Calculated results with some random noise added

Q: What does approximate HSE06 give for a nearest-neighbor pair of Si at a Hf site and S at an O site in monoclinic HfO2 (remark: the host may rearrange around S_O–Si_Hf(+8); S_O–Si_Hf(+8) may not be converged; S_O–Si_Hf(+4) has rearranged away from the named sites; a level of S_O–Si_Hf may be missing)?
A: The transition level above valence band (+8/+4) is 0.43 eV.

Q: What does approximate HSE06 give for a Sc atom occupying a Zr site paired with Ti replacing a Zr atom in monoclinic ZrO2 (remark: the host may rearrange around Sc_Zr–Ti_Zr(+1); the host may rearrange around Sc_Zr–Ti_Zr(+2))?
A: The ε(+2/+1) − E_V is 0.53 eV.